Output of a DFT surrogate for materials that may not exist (not calculations)

MgMnB4 [P6/mmm] was studied in ML-r²SCAN, where its estimated band gap E_g equals 0.00 eV.
the HfSiO4/Al3Mg interface was studied in ML-r²SCAN (remark: a learned potential made the glass; this method failed a lab check), where its EWF equals 3.74 eV.
Within ML-r2SCAN+rVV10, CuZn(110) on sinoite-structured Si2N2O(010) (remark: this method failed a lab check) is found to have a W_sep of 1.70 J m-2.
Hf0.56Sr0.44O1.56 glass was studied in ML-r2SCAN+rVV10 (remark: a learned potential made the glass), where its mass density (ρ) equals 7.06 g/cm3.
Within ML-r²SCAN, Cd2TeS (112) [P-4m2] is found to have a *H2O adsorption energy ΔE from r2SCAN of -0.66 eV.
ZrCoRhIn [F-43m] was studied in ML-r²SCAN, where its unscreened plasma frequency equals 3.24 eV.
Li on Sr's site in SrIn2S4 [Fddd] was studied in ML-r2SCAN+rVV10 with HSE06 band edges (remark: further charges may be stable), where its (0/-1) level relative to the valence band maximum equals 0.68 eV.
ScRh4Sn3 (001) [I4/mmm] was studied in ML-r²SCAN, where its WF equals 4.31 eV.
Within ML-r2SCAN+D3, Ge0.31Si0.2Sb0.07S0.42 glass (remark: a learned potential made the glass) is found to have a formation energy of -0.24 eV per atom.
the Rh(100) [Fm-3m]/MoTe2(0001) [P63/mmc] interface was studied in ML-r2SCAN+rVV10 with HSE06 band edges (remark: this method failed a lab check), where its n-type SBH equals 0.52 eV.
Ba3La2Mg5Al5Zn10 [P-3m1] was studied in ML-r²SCAN, where its formation energy from the elements equals -0.27 eV per atom.
The (110) surface of VLa4Sn4 [I4/m] was studied in ML-RPBE, where its RPBE-calculated oxygen adsorption energy ΔE_O* equals -1.85 eV.
Within ML-r2SCAN+rVV10, MgBr2·8H2O [Cmce] is found to have an electron effective mass of 0.44 m₀.
PaZn12Cr2Co2 [R3m] was studied in ML-r²SCAN, where its formation energy from the elements equals -0.07 eV per atom.
Rb4MgW2O6F6 [R-3m] was studied in ML-r²SCAN, where its shear modulus equals 23.7 GPa.
Within ML-r2SCAN+rVV10, Li4Zr3S8 [P4132] (calculated at 300 K) is found to have a lattice thermal conductivity without isotope scattering of 1.93 W/m-K.
Cu migration by the vacancy mechanism in MgCu2O2 [I41/amd] (charge: 1, path: the easiest) was studied in ML-HSE06 on a learned potential's paths, where its activation barrier for hopping equals 0.63 eV.
Within ML-r2SCAN+rVV10 with HSE06 band edges, the V_Sr defect in Sr5Se4S [Immm] (under the most favorable growth conditions for the defect) (remark: further charges may be stable) is found to have an E_form (E_F at midgap) of 1.16 eV.
Within ML-r2SCAN+rVV10, the PbF4(001) [I4/mmm]/Bi2Te3(0001) [R-3m] interface (remark: this method failed a lab check) is found to have a W_sep of 0.47 J m-2.
Within ML-HSE06, Cs2NbBr5Cl [I4mm] is found to have an estimated band gap E_g of 1.56 eV.
VAsO4 [Pmn21] was studied in ML-r²SCAN, where its estimated band gap E_g equals 1.25 eV.
Within ML-HSE06, Ba4Sn3Te7Se4 [P422] is found to have an ε_∞ of 7.75.
Within ML-r2SCAN+rVV10, Y0.73Si0.08H0.19 glass (2.476 g/cc) (remark: a learned potential made the glass) is found to have a Young's modulus of elasticity of 61 GPa.
Within ML-r²SCAN, LaFe2GeP [I4mm] is found to have an unscreened plasma frequency of 1.79 eV.